Surrogate-model predictions

According to surrogate r²SCAN+rVV10, cubic calcium selenide (100) with a cubic scandium trialuminide (110) overlayer (remark: this method failed a lab check: work of separation) has a work of separation W_sep of 0.62 J/m².

At the surrogate r²SCAN+rVV10 level, orthorhombic red lead (100) with a cubic trimolybdenum silicide (110) overlayer (remark: this method failed a lab check: work of separation) shows a work of separation W_sep of 3.21 J/m².

According to surrogate r²SCAN+rVV10, CuAu(101) on LaInO3(100) (orthorhombic perovskite structure) (remark: this method failed a lab check: a work of adhesion's change between two substrates) has a work of separation W_sep of 1.17 J/m².

At the surrogate r²SCAN+rVV10 level, tetragonal ditungsten boride (211) with a tetragonal Mo5Ge3(110) overlayer shows a work of separation W_sep of 4.74 J/m².

At the surrogate r²SCAN+rVV10 level, Mn5Si3-type pentatitanium trisilicide (0001) with an orthorhombic scandium monogermanide (010) overlayer shows a work of separation W_sep of 2.41 J/m².

At the surrogate r²SCAN+rVV10 level, tetragonal MnIr(112) with a tetragonal ditungsten boride (101) overlayer shows a work of separation W_sep of 4.77 J/m².

According to surrogate r²SCAN+rVV10, Fe(110) on TiO2(001) (anatase structure) (remark: this method failed a lab check: a work of adhesion's change between two substrates) has a work of separation W_sep of 1.93 J/m².

At the surrogate r²SCAN+rVV10 level, cubic ruthenium aluminide (100) with a cubic niobium monoxide (100) overlayer shows a work of separation W_sep of 7.09 J/m².

At the surrogate r²SCAN+rVV10 level, body-centered cubic potassium(100) with a C15 PrPt2(110) overlayer shows a work of separation W_sep of 1.09 J/m².

According to surrogate r²SCAN+rVV10, hexagonal magnesium diboride (10-11) with a rhombohedral Ti8C5(01-12) overlayer has a work of separation W_sep of 3.03 J/m².

According to surrogate r²SCAN+rVV10, F-43m GaP(111)A on P63mc CdBr2(0001) [4H polytype] has a work of separation W_sep of 0.31 J/m².

At the surrogate r²SCAN+rVV10 level, rhombohedral potassium lanthanum sulfide (10-11) with a tetragonal yttrium disilicide (001) overlayer (remark: this method failed a lab check: work of separation) shows a work of separation W_sep of 0.48 J/m².